About these data: all values are estimated by a machine-learned model of the named method and are neither calculated nor measured. Some random noise has been added.

ML-predicted r2SCAN | Sr(111) bonded to ζ-Fe2N-type V2C(111) with 2.2 atoms/nm² of S in between (remark: not checked against measurements) | work of separation (relaxed separated slabs minus the joined interface, per unit area, with the impurity on its preferred side) | about 1.47 J/m²
Note that the ML-predicted HSE06 neutral binding energy (referenced to the two isolated neutral defects, positive if pairing is favoured) for SiGe, ordered as zinc blende (the real alloy is random) containing the In_Ge substitutional defect and Mn occupying one Ge site as nearest neighbours is 0.7 eV.
What does ML-predicted HSE06 give for the neutral binding energy (referenced to the two isolated neutral defects, positive if pairing is favoured) of SiGe, ordered as zinc blende (the real alloy is random) containing Mg substituting for Si and one Co atom in place of a host Ge atom as nearest neighbours? 0.94 eV.
With ML-predicted HSE06, the neutral complex binding energy for a complex of Sc on the In sublattice and the Nb interstitial at nearest-neighbour separation in In2O3 is 0.24 eV.
ML-predicted HSE06 binding energy (cost of moving the two defects far apart, all species neutral) for the 1NN complex of the Be monovacancy with one As atom in place of a host Be atom in BeO (P63mc): 8.2 eV.
If you need the defect-pair binding energy for WS2 (P63/mmc) containing a single Au atom replacing W and Bi on the S sublattice as nearest neighbours (remark: all defects neutral), ML-predicted HSE06 gives 1.2 eV.
The binding energy (neutral pair relative to its separate neutral parts, positive if bound) that ML-predicted HSE06 assigns to the 1NN complex of the Bi_Ga substitutional defect with an interstitial N atom in GaP is 1.9 eV.
